Machine-learning estimates, not calculations

When Ni(111) (Fm-3m) on top of TiGa3(112) (I4/mmm) is calculated with estimated r2SCAN+rVV10, the work of separation is 3.84 J/m^2.
We ran estimated r2SCAN+rVV10 on YNi2(110) (Fd-3m) on top of W2C(010) (Pbcn) and found that its work of separation is 4.58 J/m^2.
When LaNi2(100) (Fd-3m) on top of TcP3(100) (Pnma) is calculated with estimated r2SCAN+rVV10 (remark: this method failed a lab check: work of separation), the work of separation is 3.01 J/m^2.
We ran estimated r2SCAN+rVV10 on NbC(100) (Fm-3m) on top of Ho(0001) (P63/mmc) and found that its work of separation is 2.95 J/m^2.
We ran estimated r2SCAN+rVV10 on AgAlS2(110) (I-42d) on top of BN(0001) (P63/mmc) and found that its work of separation is 0.26 J/m^2.
When YSi2(001) (I41/amd) on top of YPt3(110) (Pm-3m) is calculated with estimated r2SCAN+rVV10, the work of separation is 4.49 J/m^2.
We ran estimated r2SCAN+rVV10 on a Ba(110)/Pd2Si(10−11) stack (remark: this method has passed no lab check, and failed one on pairs that react) and found that its work of separation is 2.24 J/m^2.
When CoSi2(110) (Fm-3m) on top of Ba2ZrS4(001) (I4/mmm) is calculated with estimated r2SCAN+rVV10 (remark: this method failed a lab check: work of separation), the work of separation is 0.96 J/m^2.
We ran estimated r2SCAN+rVV10 on P6/mmm BaAg5(11-21) on Pm-3m PdCu3(110) and found that its work of separation is 2.43 J/m^2.
We ran estimated r2SCAN+rVV10 on TiAl3(101) (I4/mmm) on top of Rb2S3(110) (Cmc21) (remark: this method failed a lab check: work of separation) and found that its work of separation is 1.56 J/m^2.
We ran estimated r2SCAN+rVV10 on Ta(110) (Im-3m) on top of Bi2O2Se(112) (I4/mmm) (remark: this method failed a lab check: work of separation) and found that its work of separation is 3.43 J/m^2.
When MnPd(101) (P4/mmm) on top of Cr(100) (Im-3m) is calculated with estimated r2SCAN+rVV10, the work of separation is 3.33 J/m^2.
We ran estimated r2SCAN+rVV10 on LaMg2(111) (Fd-3m) on top of Ti2O(01-11) (P-3m1) and found that its work of separation is 2.16 J/m^2.
When Cmcm HfSi2(001) on Cmc21 K2S3(010) is calculated with estimated r2SCAN+rVV10 (remark: this method failed a lab check: work of separation), the work of separation is 1.57 J/m^2.
When P6222 NbSi2(10-11) on Pnma SnSe(100) is calculated with estimated r2SCAN+rVV10 (remark: this method failed a lab check: work of separation), the work of separation is 1.2 J/m^2.
We ran estimated r2SCAN+rVV10 on Fm-3m Xe(110) on Pm-3m K3AuO(110) and found that its work of separation is 0.15 J/m^2.